Every entry in this file is a machine-learned estimate of what the listed functional would return, not a calculated or measured result. Some random noise has been added.

The estimated DFT (r2SCAN) value of the dopant segregation energy for the Zr_i defect at the interface between PtGe and Si(111) (remark: an idealized interface) is -2.3 eV.
Within estimated hybrid DFT (HSE06), the binding energy of the complex for neutral defects (positive means attraction) for Be on Ga's site next to interstitial Li in β-Ga2O3 (C2/m) comes to 4.3 eV.
[estimated hybrid DFT (HSE06)] The incremental binding energy (separate cluster and interstitial minus the combined complex, all neutral) for a single chlorine interstitial trapped by the S2V cluster in diamond cubic silicon (Fd-3m, no. 227) is 4.05 eV.
The estimated hybrid DFT (HSE06) prediction for the binding energy (positive if they attract) (between neutral defects) of the barium-cadmium pair (Ba_Si–Cd_Si) in zinc-blende Si0.5Ge0.5 (ordered arrangement of the alloy atoms) is 1.0 eV.
The short answer is that the estimated r2SCAN+rVV10 interfacial work of separation (both surfaces relaxed, impurity retained by the one that binds it more strongly) for the Zr(0001)/Hf-terminated HfB2(0001) boundary decorated with phosphorus at 3/4 monolayer coverage (remark: this method has passed no lab check, and failed one on pairs that react) is 3.56 J/m².
The estimated hybrid DFT (HSE06) functional places the E_bind (> 0 is attractive) for neutral defects for an Ag–Zr defect pair (Ag_i–Zr_Ge) in zinc-blende Si0.5Ge0.5 (long-range-ordered alloy) at 2.7 eV.
The estimated DFT (r2SCAN) functional places the minimum segregation energy (interface minus semiconductor interior, at the most favourable site) for a single titanium interstitial at the junction of LaSi2 and SiGe(110) (remark: an idealized interface) at about -1.50 eV.
For a system consisting of a pair made of Mn at an interstitial site and Be on the Ti site in anatase titanium dioxide, the estimated hybrid DFT (HSE06) binding energy of the complex (isolated defects minus complex) for neutral pair from neutral constituents is 4.45 eV.
In estimated hybrid DFT (HSE06), the binding energy (positive if they attract) (between neutral defects) associated with the C–Cr complex (Cᵢ–Cr_Ge) in diamond-cubic Ge is about 2.7 eV.
The estimated DFT (r2SCAN) data give the work of separation for a layer of CoAl(110) on a substrate of LiAlO2(100) with 1.1e15 hydrogen atoms per square centimetre sandwiched between them (remark: not checked against measurements) as 0.1 J/m².
For reference, the estimated DFT (r2SCAN) segregation energy (final minus initial energy as the dopant leaves the semiconductor interior for the best interface site) for a single tellurium atom replacing Ge located at the Ge(100)/Hf5Si3 (Mn5Si3 type) boundary (remark: an idealized interface) is about -2.8 eV.
